Approximate values from a learned model for possibly hypothetical materials (not calculations).

Crystal & Space group & System & Theory & Remark & Result \\
\hline
rock-salt lithium fluoride (100) on a cubic lead selenide (100) substrate & - & - & ML-r2SCAN+rVV10 with HSE06 band edges & - & valence band offset of LiF with respect to PbSe -5.2 eV \\
ZrNi12Al3 & P4/mmm & (221) surface & an ML model of the study of adsorption in HSE06 (starting from r2SCAN's structures) & - & E$_{ads}$ of OH (HSE06) -1.1 eV \\
V$_{2}$InCuSn$_{2}$Se$_{6}$ & Pmn2$_{1}$, orthorhombic & - & ML-HSE & - & estimated VBM–CBM gap 1.0 eV \\
amorphous As51Ge15S34 & - & - & ML-r2SCAN with HSE06's shift & a learned potential made the glass; this method failed a lab check & estimated Tauc gap energy E$_{T}$ 1.3 eV \\